Surrogate-model predictions

With ML-r2SCAN+rVV10, we obtain for hexagonal NbN(101̄0)/Fe(110) a separation work of 3.4 J/m2. Calculations on Pm-3m Sc3InN(100) on Pbcn Rh2S3(100) with ML-r2SCAN+rVV10 (remark: this method failed a lab check: work of separation) yield a separation work of 3.22 J/m2. With ML-r2SCAN+rVV10, we obtain for LaNi₂(111)/Mo(111) a separation work of 3.04 J/m2. Calculations on ZrSi₂(021)/CoSn₂(101) with ML-r2SCAN+rVV10 yield a separation work of 1.73 J/m2. With ML-r2SCAN+rVV10, we obtain for Im-3m Li(111) on Pmc21 AlGaN2(100) [wurtzite (11-20)] (remark: this method failed a lab check: work of separation) a separation work of 1.89 J/m2. With ML-r2SCAN+rVV10, we obtain for Ta₅B₆(010)/Ti₃B₄(001) a separation work of 5.23 J/m2. Calculations on Pm-3m VTc(111) on Pm-3m CuAu3(111) with ML-r2SCAN+rVV10 yield a separation work of 3.64 J/m2. Calculations on ZrIr₃(111)/SrCaGe(001) with ML-r2SCAN+rVV10 (remark: this method failed a lab check: work of separation) yield a separation work of 2.33 J/m2. With ML-r2SCAN+rVV10, we obtain for TiIr₃(110)/ZnGa₂Se₄(100) (remark: this method failed a lab check: work of separation) a separation work of 1.93 J/m2. Calculations on Pt3Sn(111) on MoN-ended MoN(11−20) (δ-MoN structure) with ML-r2SCAN+rVV10 (remark: this method has passed no lab check, and failed one on pairs that react) yield an ideal work of separation (W_sep) of 2.9 J/m2. With ML-r2SCAN+rVV10, we obtain for BiTi₈O₇(010)/cubic GeTe(100) (remark: this method failed a lab check: work of separation) a separation work of 0.92 J/m2. Calculations on Cu(110)/AlNbO₄(110) with ML-r2SCAN+rVV10 (remark: this method failed a lab check: work of separation) yield a separation work of 1.09 J/m2. With ML-r2SCAN+rVV10, we obtain for P4/mmm MnIr(112) on Imma BaAg2(011) a separation work of 2.13 J/m2. Calculations on I4/mmm TiAl3(112) on P-31m SrSb2O6(10-12) with ML-r2SCAN+rVV10 (remark: this method failed a lab check: work of separation) yield a separation work of 2.22 J/m2. With ML-r2SCAN+rVV10, we obtain for YZn(110)/FeAl₃Si₂(110) a separation work of 2.53 J/m2. Calculations on Ru(0001) on LaScO3(010) (orthorhombic perovskite structure) with ML-r2SCAN+rVV10 (remark: this method failed a lab check: a work of adhesion's change between two substrates) yield an ideal work of separation (W_sep) of 1.49 J/m2. With ML-r2SCAN+rVV10, we obtain for R-3m Ti5Al2C3(0001) on Pna21 MgGeN2(010) (remark: this method failed a lab check: work of separation) a separation work of 3.12 J/m2. With ML-r2SCAN+rVV10, we obtain for NbRh₃(111)/Mo₂C(010) a separation work of 4.88 J/m2. Calculations on P-3m1 SiTe2(10-10) on I4/mmm Bi2O2Se(112) with ML-r2SCAN+rVV10 (remark: this method failed a lab check: work of separation) yield a separation work of 0.36 J/m2. With ML-r2SCAN+rVV10, we obtain for Bi₄Si₃O₁₂(100)/GeAsSe(001) a separation work of 0.23 J/m2. With ML-r2SCAN+rVV10, we obtain for Mg(101̄1)/Hf₃Si₂(110) a separation work of 2.61 J/m2. Calculations on Sr(111) on a Sr-ended orthorhombic perovskite-type SrZrO₃(010) substrate with ML-r2SCAN+rVV10 (remark: this method failed a lab check: a work of adhesion's change between two substrates) yield an ideal work of separation (W_sep) of 0.68 J/m2. Calculations on P4/nmm BaHfN2(001) on F-43m CdTe(100) with ML-r2SCAN+rVV10 yield a separation work of 0.84 J/m2. With ML-r2SCAN+rVV10, we obtain for Pnma NiSi(001) on I41/amd ThSiO4(110) (remark: this method failed a lab check: work of separation) a separation work of 1.91 J/m2. Calculations on K₂Se(110)/Rb₂S(110) with ML-r2SCAN+rVV10 yield a separation work of 0.66 J/m2. With ML-r2SCAN+rVV10, we obtain for MgAl₂Se₄(0001)/RbCl(100) a separation work of 0.19 J/m2. Calculations on Zr₃Te(110)/ZrRu(110) with ML-r2SCAN+rVV10 yield a separation work of 3.63 J/m2. Calculations on Co₂AlSi₂(011̄1)/ScTe(101̄1) with ML-r2SCAN+rVV10 yield a separation work of 2.2 J/m2. Calculations on P63/mmc Ti3AlC2(0001) on Fd-3m LuIr2(100) with ML-r2SCAN+rVV10 yield a separation work of 4.69 J/m2. With ML-r2SCAN+rVV10, we obtain for Sr₃As₄(010)/cubic HfO₂(111) a separation work of 0.7 J/m2. Calculations on IrSi(011)/ThRh₃(100) with ML-r2SCAN+rVV10 yield a separation work of 4.43 J/m2. With ML-r2SCAN+rVV10, we obtain for Sr₃Sn₂O₇(100)/Cu₂ZnSiTe₄(001) a separation work of 0.82 J/m2.